Estimates for ideal, clean interfaces

Formula & Theory & Remark & Separation work [J m⁻²] \\
\hline
P63/mmc Ta3AlC2(0001) on Cmc21 Ge2ON2(010) & surrogate r2SCAN+rVV10 & this method failed a lab check: work of separation & 4.33 \\
I41/amd Sn(100) on Imm2 Cu2SnTe3(010) & surrogate r2SCAN+rVV10 & - & 0.55 \\
cubic FeCo(110)/hexagonal CdS(11-20) junction & surrogate r2SCAN+rVV10 & this method failed a lab check: work of separation & 1.68 \\
AlB2-type ThNi$_{2}$(10-10)/tetragonal Mo$_{2}$N(101) junction & surrogate r2SCAN+rVV10 & - & 5.26 \\
hexagonal MoSe$_{2}$(0001)/orthorhombic Ge$_{2}$ON$_{2}$(110) junction & surrogate r2SCAN+rVV10 & - & 0.39 \\
trigonal CaCd$_{2}$As$_{2}$(10-11)/rhombohedral B(11-20) junction & surrogate r2SCAN+rVV10 & - & 1.55 \\
full-Heusler Co$_{2}$FeSi(111)/D0a Cu$_{3}$Al(100) junction & surrogate r2SCAN+rVV10 & - & 3.56 \\
CuAu-type NbIr(110)/hexagonal Hf$_{5}$Si$_{3}$(0001) junction & surrogate r2SCAN+rVV10 & - & 4.54 \\
face-centered cubic Pt(111)/hexagonal TaS$_{2}$(0001) junction & surrogate r2SCAN+rVV10 & - & 1.55 \\
orthorhombic WTe$_{2}$(001)/orthorhombic Ag$_{3}$Sn(100) junction & surrogate r2SCAN+rVV10 & - & 0.58 \\
P63/mmc Ti3AlC2(0001) on Fm-3m Al(110) & surrogate r2SCAN+rVV10 & - & 3.42 \\
rhombohedral Tl$_{2}$O(0001)/orthorhombic KCuO$_{2}$(110) junction & surrogate r2SCAN+rVV10 & - & 0.29 \\
Pm-3m HfRu(110) on I4/m Nb5Se4(110) & surrogate r2SCAN+rVV10 & - & 2.25 \\
hexagonal WN(0001)/cubic V$_{3}$Ge(110) junction & surrogate r2SCAN+rVV10 & - & 6.79 \\
Fm-3m Cu(111) on Fddd Sc2S3(001) & surrogate r2SCAN+rVV10 & this method failed a lab check: work of separation & 1.13 \\
hexagonal Ru(0001)/orthorhombic Bi$_{2}$O$_{2}$S(021) junction & surrogate r2SCAN+rVV10 & this method failed a lab check: work of separation & 1.58 \\
P-6m2 WC(11-20) on Pm-3m RuAl(110) & surrogate r2SCAN+rVV10 & - & 4.56 \\
Pm-3m Pd3Sn(111) on Pm-3m NbIr3(111) & surrogate r2SCAN+rVV10 & - & 4.34 \\
ζ-Fe2N-type W$_{2}$C(111)/tetragonal ZrSiS(001) junction & surrogate r2SCAN+rVV10 & - & 2.12 \\
Pm-3n Mo3Ge(100) on Fm-3m Mg2Sn(110) & surrogate r2SCAN+rVV10 & this method failed a lab check: work of separation & 2.12 \\
hexagonal Hf(10-10)/cubic FeCo(110) junction & surrogate r2SCAN+rVV10 & - & 4.25 \\
I4/mcm CuAl2(101) on I4/mmm Ca4Sb2O(001) & surrogate r2SCAN+rVV10 & this method failed a lab check: work of separation & 0.97 \\
MgCu2-type ScNi$_{2}$(111)/cubic CdF$_{2}$(111) junction & surrogate r2SCAN+rVV10 & this method failed a lab check: work of separation & 2.97 \\
tetragonal CuMnAs(001)/cubic RbI(110) junction & surrogate r2SCAN+rVV10 & this method failed a lab check: work of separation & 0.47 \\
P63/mmc Os(10-10) on Cmcm VB(010) & surrogate r2SCAN+rVV10 & - & 6 \\
rhombohedral Ga$_{2}$O$_{3}$(01-12)/rhombohedral RhF$_{3}$(01-12) junction & surrogate r2SCAN+rVV10 & - & 1.75 \\
cubic RbBr(110)/tetragonal RbAlF$_{4}$(001) junction & surrogate r2SCAN+rVV10 & - & 0.22 \\
cubic CaTe(100)/cubic antiperovskite Ca$_{3}$PN(100) junction & surrogate r2SCAN+rVV10 & - & 1.02 \\
bct In(001)/orthorhombic SrSn(111) junction & surrogate r2SCAN+rVV10 & - & 1.01 \\
trigonal CaZn$_{2}$As$_{2}$(10-11)/trigonal Nd$_{2}$O$_{2}$Se(01-11) junction & surrogate r2SCAN+rVV10 & - & 1.05 \\
cubic Co$_{2}$MnSi(110)/tetragonal CoPt(001) junction & surrogate r2SCAN+rVV10 & - & 4.45 \\
tetragonal TiAl(101)/FeSi-type PdGa(110) junction & surrogate r2SCAN+rVV10 & - & 3.28 \\